Properties predicted by machine learning for possibly hypothetical materials (not calculations)

Within ML-HSE06, the point defect N_{Al} in monoclinic ordered Sc0.125Al0.875N (Cm) (remark: further charges may be stable) is found to have a trap level E_t − E_v (0/+) of 2.07 eV.
Pm on Ba's site in Ba5Sn2As6 (Pbam) was studied in ML-r²SCAN+rVV10 with HSE06 band edges (remark: further charges may be stable; 4f levels left out), where its trap level E_t − E_v (0/+) equals 0.56 eV.
Within ML-DD-RSH-CAM, Si vacancy in Os4ZnAl6Si (P4mm) (remark: further charges may be stable) is found to have a trap level E_t − E_v (0/+) of 0.02 eV.
The point defect Te_{i} in tetragonal HLiAl2Te4 (I-42m) was studied in ML-HSE06 (remark: further charges may be stable), where its trap level E_t − E_v (0/+) equals 0.65 eV.
Within ML-r²SCAN with HSE06 band edges, the point defect N_{O} in rhombohedral RbSn2(PO4)3 (R-3) (remark: further charges may be stable) is found to have a trap level E_t − E_v (0/+) of 1.38 eV.
Within ML-HSE06, the point defect Fe_{Zn} in triclinic ZnGa3ON3 (P1) (remark: further charges may be stable) is found to have a trap level E_t − E_v (0/+) of 1.55 eV.
Interstitial H in Ba2TiS4 (P21/m) was studied in ML-DD-RSH-CAM (remark: further charges may be stable), where its trap level E_t − E_v (0/+) equals 2.35 eV.
Within ML-HSE06, the point defect F_{Se} in orthorhombic ordered CdTe0.25Se0.75 (Pmm2) (remark: further charges may be stable) is found to have a trap level E_t − E_v (0/+) of 1.29 eV.
Interstitial Ba in BaTiN2 (P4/nmm) was studied in ML-HSE06 (remark: further charges may be stable), where its trap level E_t − E_v (0/+) equals 1.84 eV.
Within ML-DD-RSH-CAM, the point defect Cu_{O} in tetragonal silver cadmium aluminum oxide (AgCd2AlO4) (I-42m) (remark: further charges may be stable) is found to have a trap level E_t − E_v (0/+) of 1.85 eV.
Within ML-HSE06, the point defect Vac_{Pt} in tetragonal zirconium titanium platinum antimonide (Zr2TiPt4Sb4) (I-42m) (remark: further charges may be stable) is found to have a trap level E_t − E_v (0/+) of 0.64 eV.
Within ML-r²SCAN with HSE06 band edges, the point defect Sc_{Ce} in triclinic Ca2ZrCeSi2O10 (P-1) (remark: further charges may be stable) is found to have a trap level E_t − E_v (0/+) of 0.90 eV.
The point defect Sm_{Ca} in trigonal Ca3SeS2 (P-3m1) was studied in ML-r²SCAN with HSE06 band edges (remark: further charges may be stable; 4f levels left out), where its trap level E_t − E_v (0/+) equals 3.00 eV.
Within ML-HSE06, Te on Hg's site in HgCd7Te8 (F-43m) (remark: further charges may be stable) is found to have a trap level E_t − E_v (0/+) of 0.37 eV.
The point defect Cl_{S} in orthorhombic magnesium strontium sulfide (Mg2SrS3) (Cmc21) was studied in ML-HSE06 (remark: further charges may be stable), where its trap level E_t − E_v (0/+) equals 4.00 eV.
Within ML-DD-RSH-CAM, Th vacancy in KThP3O10 (P212121) (remark: further charges may be stable) is found to have a trap level E_t − E_v (0/+) of 2.67 eV.
The point defect Pt_{U} in rhombohedral cesium platinum uranium oxide (Cs2PtU3O12) (R-3m) was studied in ML-r²SCAN with HSE06 band edges (remark: further charges may be stable), where its trap level E_t − E_v (0/+) equals 0.86 eV.
The point defect S_{P} in monoclinic RhSbP (P21/c) was studied in ML-r²SCAN with HSE06 band edges (remark: further charges may be stable), where its trap level E_t − E_v (0/+) equals 0.64 eV.
The point defect N_{O} in monoclinic MoO3 (molybdenum(VI) oxide) (P21/m) was studied in ML-r²SCAN+rVV10 with HSE06 band edges (remark: further charges may be stable), where its trap level E_t − E_v (0/+) equals 1.33 eV.
Within ML-r²SCAN with HSE06 band edges, La on Ba's site in BaZr4(PO4)6 (R-3) (remark: further charges may be stable) is found to have a trap level E_t − E_v (0/+) of 5.36 eV.
The point defect Tb_{i} in tetragonal TbSF (P4/nmm) was studied in ML-DD-RSH-CAM (remark: further charges may be stable; 4f levels left out), where its trap level E_t − E_v (0/+) equals 2.61 eV.
Within ML-r²SCAN with HSE06 band edges, the point defect W_{Ta} in monoclinic TbTaO4 (terbium tantalate) (C2/c) (remark: further charges may be stable; 4f levels left out) is found to have a trap level E_t − E_v (0/+) of 3.88 eV.
Within ML-DD-RSH-CAM, the point defect Au_{Ca} in beta-calcium tetraborate (remark: further charges may be stable) is found to have a trap level E_t − E_v (0/+) of 3.02 eV.
Within ML-r²SCAN+rVV10 with HSE06 band edges, the point defect H_{i} in hexagonal Si4Ge2S10O5 (P63mc) (remark: further charges may be stable) is found to have a trap level E_t − E_v (0/+) of 1.76 eV.